Estimated by a model fitted to DFT

[estimated HSE06] monoclinic HfO2 (P21/c), interstitial Na atom with one W atom in place of a host Hf atom as its nearest neighbour: charge-neutral pair binding energy = 1.14 eV
[surrogate HSE06] wurtzite GaN, In_Ga-Mn_i complex: binding energy (positive if they attract) (In_Ga(0) + Mn_i(0) → In_Ga–Mn_i(0)) = 0.09 eV
[surrogate HSE06] α-calcium difluoride, complex of a silicon substitutional on calcium and vanadium at an interstitial site: binding energy (positive means attraction) for Si_Ca (q = +2) + vanadium_i (q = +2) ⇌ (Si_Ca–vanadium_i) (q = +4) = -0.67 eV
[ML-estimated HSE06] wurtzite BeO, complex of As in place of one O atom and Ga replacing an O atom: binding energy at E_F = the valence band's top = -2.75 eV
[surrogate HSE06] zincite (ZnO), Ge in place of one Zn atom next to Si substituting for Zn: binding energy with the Fermi level at the valence band's top = -1.81 eV
[ML-estimated HSE06] α-quartz SiO2, Na on Si's site next to interstitial Li: binding energy of the -2 complex = 3.35 eV
[ML-HSE06] zinc-blende SiGe, B at a site normally held by Ge as a nearest neighbour of substitutional P on the Ge site, an ordered alloy: binding energy (positive if they attract) (between neutral defects) = 1.3 eV
[ML-predicted HSE06] cubic BAs (F-43m), nearest-neighbor pair of an extra, interstitial Cl atom and Na replacing a B atom: binding energy at E_F = mid-gap = 1.71 eV
[ML-estimated HSE06] ZB GaAs, Si occupying one Ga site as a nearest neighbour of F occupying one As site: binding energy associated with F_As(0) + Si_Ga(+1) → F_As–Si_Ga(+1) = 0.58 eV
[ML-estimated HSE06] 4H-SiC, one I atom in place of a host C atom in the first coordination shell of Ge substituting for Si: energy released by the reaction Ge_Si(0) + I_C(+1) → Ge_Si–I_C(+1) = 0.04 eV
[surrogate HSE06] θ-Al2O3, first-neighbour pair formed by substitutional F on the O site and Cu at an interstitial site: binding energy (attraction positive) for F_O(+1) + Cu_i(-1) → F_O–Cu_i(0) = 1.86 eV
[estimated HSE] HfSiO4 (I41/amd), interstitial sodium adjacent to interstitial vanadium: binding energy (positive if they attract) (between neutral defects) = 1.98 eV
[estimated HSE06] HfZrO4 (Pc), Y at a Zr site paired with a F atom at an interstitial site, an ordered alloy: binding energy of the neutral pair = 1.04 eV
[ML-estimated HSE06] tungstenite (WS2) (P63/mmc), one F atom in place of a host S atom with the Sc-on-W substitution as its nearest neighbour: energy released by the reaction F_S(+1) + Sc_W(-1) → F_S–Sc_W(0) = 1.58 eV
[ML-HSE06] zinc-blende ZnS, interstitial Be next to interstitial Fe: energy released by the reaction Be_i(+2) + Fe_i(0) → Be_i–Fe_i(+2) = 0.34 eV
[surrogate HSE06] β-Si3N4 (P63/m), Al on Si's site next to O on N's site: binding energy in the neutral charge state = 4.84 eV